Nb₃RhAl₂C (space group No. 227)
functional: ML-r2SCAN
B_0: 214 GPa

Zn₂SbI (space group No. 122)
functional: ML-r2SCAN+rVV10
B_0: 35.7 GPa

CsIn₄SnSb (space group No. 2)
functional: ML-r2SCAN+rVV10
B_0: 24.9 GPa

Mg8Ga7RuF40 (space group C2)
functional: ML-r2SCAN
B_0: 83 GPa